Predictions of a model fitted to DFT

rhombohedral In3 Pd1 Ti2 [R-3m]; ML-DFT (r2SCAN); unscreened Drude plasma frequency ħω_p 2.50 eV
monoclinic C1 Fe3 O3 [C2/m]; ML-DFT (r2SCAN); unscreened Drude plasma frequency ħω_p 1.42 eV